Properties predicted by machine learning for materials that may not exist (not simulated directly).

With ML-r2SCAN with HSE06 band edges, we obtain for TiSe on 4H-SiC(000-1) (remark: this method failed a lab check) an electron barrier of 1.52 eV.

With ML-r2SCAN, we obtain for a dilute Ni solute in Cu (Fm-3m) a heat of solution from its element of 0.08 eV.